Approximate values: calculated results with some random noise added.

With the approximate r2SCAN meta-GGA functional, the energy relative to the main interface site (in place of Ge, in the third atomic layer of Ge) for Ga_Ge or Ga_Si at the Si0.5Ge0.5/Ge(001) heterointerface (1.55×10¹⁴ cm⁻²) (remark: the alloy is an ordered stand-in) works out to about 0.04 eV.
Our approximate r2SCAN+rVV10 with HSE06 band edges estimate of the electron barrier from the lower sheet into the upper for the 2D heterostructure SnSb2Te4/Sb2Te2Se is -0.09 eV.
The approximate dielectric-dependent hybrid + SOC functional places the electron barrier from the first layer into the second for the β-Al0.5In0.25Ga1.25O3/β-(Al0.375Ga0.625)2O3 heterojunction, coherently strained to (010)-oriented β-Al0.25Ga1.75O3 at 0.6 eV.
For S migration by the vacancy mechanism in GaN (P63mc, wurtzite, on N's site, paired with a vacancy of N, charge +2) (remark: The guest and the vacancy have formal charges of one sign, so they may repel, and be kept together only by the definition), we find the approximate HSE06 hybrid DFT top of the highest hop in which the guest moves to be 3.84 eV.
Turning to the Si(As)-Se(As) associate in GaAs (gallium arsenide), the approximate r2SCAN meta-GGA lowest energy found relative to the nearest pair (charge 0, 5.67 Å apart) amounts to about -0.05 eV.
Approximate r2SCAN with HSE06 band edges | the HfGa2/GaN (0001) metal-semiconductor junction (remark: this method failed its lab check) | electron barrier | 0.39 eV
The value we adopt for the approximate r2SCAN meta-GGA solute-vacancy binding energy (positive if they attract) of Pt migration by the vacancy mechanism in Ru (P63/mmc, hcp, on Ru's site, paired with a vacancy of Ru) is 0.3 eV.
Approximate r2SCAN meta-GGA puts the segregation energy at the deepest site for tungsten containing dissolved chlorine at 600 kelvin at about -3.03 eV.
With approximate r2SCAN+rVV10 with HSE06 band edges, the hole barrier from the lower sheet into the upper for the 2D heterostructure HfSe3/HfSe2 (remark: this method failed a lab check: barrier for holes) is about -0.24 eV.
Approximate r2SCAN meta-GGA | interstitial Co (Co(i)) diffusion in orthorhombic YF3 (Pnma, no. 62, q = 0, unpaired electrons: 1) | upper bound on the migration barrier (in all three dimensions) | 0.51 eV
Using approximate HSE06 hybrid DFT, we find that the binding energy (positive if they attract) (between neutral defects) for Ba on Hf's site next to W on Hf's site in monoclinic HfO2 (P21/c) (remark: the host may rearrange around Ba_Hf(0)) is 4.59 eV.
If you need the metastable transition level below conduction band (-2/-3) for the N(O)-Ge(La) associate in hexagonal La2O3 (remark: the host may rearrange around Ge_La–N_O(-2)), approximate HSE06 hybrid DFT gives 0.82 eV.
For interstitial Pd (Pd(i)) diffusion in monoclinic ZrO2 (P2_1/c, no. 14, q = 0), the upper bound on the migration barrier (in all three dimensions) at the approximate r2SCAN meta-GGA level of theory is 2.29 eV.
Estimated segregation energy (from the interior of Ge) for interstitial Cl at the Si0.5Ge0.5/Ge(001) interface (1.55×10¹⁴ cm⁻²) (remark: the alloy is an ordered stand-in) (approximate HSE06 hybrid DFT): about -0.22 eV.
